Machine-learning estimates, not calculations

[estimated r²SCAN+rVV10] Pnma SrCaSn(001) on R-3m B(10-11): work of interfacial separation = 2.25 J/m2